Estimates, from a fitted model

# ML-estimated incompressibility [GPa]; ML-estimated melting temperature [kelvin]
Pd3.04Si0.88Ta0.072Nb0.008 183, 1566
NdSbTe0.75S0.25 66, 1746
Zn0.42Be0.58Te 58, 1509
BaFe2HgSiAs4 57, 1267
ORe3 352, 2429
Yb0.4Ca1.6PbAu2 61, 1245
MgB6 168, 2121
CrKO6Si2 105, 1801